Estimated by a model fitted to DFT

crystal  space group  case  theory  migration barrier [eV]
zinc-blende ZnS  F-43m  Laᵢ migration, q = +3  ML-estimated HSE06  1.33
orthorhombic disilicon dinitride oxide  Cmc2₁  Ruᵢ migration, q = +1  ML-predicted r2SCAN  0.79
rhombohedral yttrium oxide fluoride  R-3m  interstitial vanadium diffusion, q = +2  estimated r2SCAN  1.58
bixbyite yttrium sesquioxide  Ia-3  O-vacancy-assisted migration of O-site S, q = +2  surrogate r2SCAN  1.87
fluorite-type nickel disilicide  Fm-3m  Si-vacancy-assisted migration of Si-site Se  estimated r2SCAN  1.64
zircon-type ZrSiO₄  I4₁/amd  Pdᵢ migration, q = +1  surrogate HSE06  0.37
corundum aluminum(III) oxide  R-3c  Wᵢ migration, q = +1  ML-r2SCAN  2.81
zinc-blende aluminium arsenide  F-43m  Sᵢ migration, q = -2  ML-predicted r2SCAN  1.36
β-gallium sesquioxide  C2/m  Taᵢ migration, q = +1  ML-predicted r2SCAN  1.23
La2O3  P-3m1  Ta migration by the vacancy mechanism, hexagonal, on La's site, paired with a vacancy of La, charge -1  ML-r2SCAN  2.12
fcc iridium  Fm-3m  Ir-vacancy-assisted migration of Ir-site W  ML-estimated r2SCAN  2.6
Y3Al5O12  Ia-3d  In migration by the interstitial mechanism, garnet, charge +1  ML-predicted HSE06  0.71